# Approximate values from a learned model

AlNbO4 on top of 4H-SiC by ML-r²SCAN with hybrid band edges (remark: a learned potential made the glass; this method failed a lab check) -> electron injection barrier 0.04 eV
amorphous Sc0.9Si0.1O0.94P0.4 on GaN by ML-r²SCAN with hybrid band edges (remark: a learned potential made the glass; this method failed a lab check) -> electron injection barrier 1.29 eV
Ti0.6Hf0.4O1.71N0.19 on top of GaN by ML-r²SCAN with hybrid band edges (remark: a learned potential made the glass; this method failed a lab check) -> electron injection barrier 0.67 eV
amorphous Nd0.9Dy0.1O1.5 on 4H-SiC by ML-r²SCAN with hybrid band edges (remark: a learned potential made the glass; this method failed a lab check; 4f levels left out) -> electron injection barrier -0.30 eV
amorphous Al0.7Ca0.3O1.35 on 4H-SiC by ML-r²SCAN with hybrid band edges (remark: a learned potential made the glass; this method failed a lab check) -> electron injection barrier 0.78 eV
Si0.8Ga0.2O1.9 on top of single-layer WS2 by ML-r²SCAN with hybrid band edges (remark: a learned potential made the glass; this method failed a lab check) -> electron injection barrier 1.81 eV
Y0.9Ga0.1O1.5 on top of GaAs by ML-r²SCAN with hybrid band edges (remark: a learned potential made the glass; this method failed a lab check) -> electron injection barrier 1.64 eV
Ca0.7Zr0.3O1.3 on top of Si by ML-r²SCAN with hybrid band edges (remark: a learned potential made the glass; this method failed a lab check) -> electron injection barrier 1.42 eV
Ho0.9Si0.1O1.55 on top of SiGe3 by ML-r²SCAN with hybrid band edges (remark: a learned potential made the glass; this method failed a lab check; 4f levels left out) -> electron injection barrier 2.43 eV
Ho2O3 on top of InGaAs2 by ML-r²SCAN with hybrid band edges (remark: a learned potential made the glass; this method failed a lab check; 4f levels left out) -> electron injection barrier 2.44 eV
Ta0.7La0.3O1.6N0.4 on top of GaN by ML-r²SCAN with hybrid band edges (remark: a learned potential made the glass; this method failed a lab check) -> electron injection barrier 1.07 eV